Estimates for ideal, clean interfaces

Formula & Method & Remark & Work of separation W$_{sep}$ [J/m^2] \\
\hline
Cu$_{2}$GeTe$_{3}$(101) on Li$_{2}$CeP$_{2}$(0001) & ML-predicted r2SCAN+rVV10 & this method failed a lab check: work of separation & 1.1 \\
P63/mmc Hf2S(0001) on I4/mmm MoSi2(101) & ML-predicted r2SCAN+rVV10 & - & 4.5 \\
Ca$_{3}$GeO(110) on Er$_{2}$O$_{2}$Se(0001) & ML-predicted r2SCAN+rVV10 & - & 1.4 \\
RuAl(110) on TiO$_{2}$(100) (P4$_{2}$/mnm) & ML-predicted r2SCAN+rVV10 & this method failed a lab check: work of separation & 1.2 \\
Ca(001) in contact with B-terminated ScB$_{2}$(11$\bar{2}$1) (aluminium diboride type) & ML-predicted r2SCAN+rVV10 & this method has passed no lab check, and failed one on pairs that react & 2.6 \\
I4/mcm Cr5B3(112) on P63/mmc Sr(10-11) & ML-predicted r2SCAN+rVV10 & - & 2.5 \\
Pt(111) on MgAu(111) & ML-predicted r2SCAN+rVV10 & - & 2.9 \\
Pnma SrRuO3(010) on Pm-3m HoHg(100) & ML-predicted r2SCAN+rVV10 & - & 5.1 \\
Fm-3m Cu(100) on Pm-3m LaCd(110) & ML-predicted r2SCAN+rVV10 & - & 2.4 \\
Ti$_{2}$InN(0001) on Co$_{2}$Al$_{9}$(101) & ML-predicted r2SCAN+rVV10 & - & 4.1 \\
Pm-3m FeCo(110) on Pbca PdSe2(001) & ML-predicted r2SCAN+rVV10 & this method failed a lab check: work of separation & 1.8 \\
BaAgSb(0001) on Ag$_{2}$BaSnS$_{4}$(100) & ML-predicted r2SCAN+rVV10 & - & 0.6 \\
FeCo(110) on AlGaAs$_{2}$(112) [zincblende (110)] & ML-predicted r2SCAN+rVV10 & this method failed a lab check: work of separation & 2.4 \\
MgAu(100) on Ti$_{3}$InN(100) & ML-predicted r2SCAN+rVV10 & - & 2.5 \\
K(100) on SrWO$_{4}$(001) & ML-predicted r2SCAN+rVV10 & this method failed a lab check: work of separation & 0.4 \\
Gd$_{2}$BiO$_{2}$(001) on LuMg(111) & ML-predicted r2SCAN+rVV10 & - & 2.6 \\